ML estimates for real and hypothetical materials (not first-principles results).

Crystal, Symmetry, System, Theory, Remark, Result
CsCuTiTe₃, Cmcm, -, ML-r²SCAN+rVV10, -, plasma frequency 0.65 eV
K₅AuP₂, P6₃/mmc, "La_Au defect, in the growth that favours it most", ML-r²SCAN+rVV10 with HSE06 band edges, further charges may be stable, formation energy ΔE_f with the Fermi level at the center of the bandgap 2.76 eV
RbAu2F7, C2/c, F vacancy, ML-DD-RSH-CAM, further charges may be stable, (0/-1) acceptor level above the valence band 5.97 eV
Ru₂PdPt₉, P4/mmm, -, ML-r2SCAN meta-GGA, -, plasma frequency 4.74 eV
a-ZrO₂ with a crystalline MoScN₂ metal gate, -, -, ML-r2SCAN meta-GGA, a learned potential made the glass, unrelaxed interfacial separation energy per unit area 2.20 J/m2
P-4m2 Ga2AsP(100) [zincblende (110)] on Fd-3m C(111), -, -, ML-r²SCAN+rVV10 with HSE06 band edges, -, E_v(Ga₂AsP) - E_v(C) 0.30 eV
(001)-oriented RaTe₂ surface, I4/mcm, -, ML-r²SCAN+rVV10, -, valence band maximum below the vacuum level 5.03 eV
Fe5B4OsRu2O19, R-3, at 300 K, ML-r2SCAN meta-GGA, -, κ_L (isotopically pure) 10.6 W m⁻¹ K⁻¹
amorphous S74La26 oxide, -, -, an ML model of a learned potential, -, density 3.61 g/cm^3
Cd₇Cu₇Si₃Ir₅Au₁₄, P4/mmm, "neutral Va_Cu defect, Cu-rich", ML-r2SCAN meta-GGA, -, E_form 0.44 eV
Y2Zr6Zn6Cu6Pt7Au9, I4/mmm, -, ML-r2SCAN meta-GGA, -, G-modulus 42.8 GPa
strontium indate (SrIn₂O₄), P2₁/c, "(100) facet, from the bulk band edges", ML-HSE06 hybrid DFT, -, valence band maximum below the vacuum level 6.36 eV
PbMn₂Pd₄O₁₂, P1, -, ML-r²SCAN+U, -, conduction-band effective mass 1.72 m0
TiS on 4H-SiC(000-1), -, -, ML-r²SCAN with HSE06 band edges, this method failed a lab check, n-type barrier height 0.97 eV
HfS₂ monolayer in contact with In(101), -, -, ML-r²SCAN+rVV10 with HSE06 band edges, this method failed a lab check, n-type barrier height 0.24 eV
Hf₇Ti₁₀Mn₇Ru₂Pt₇, Pmm2, -, ML-r2SCAN meta-GGA, -, G-modulus 86 GPa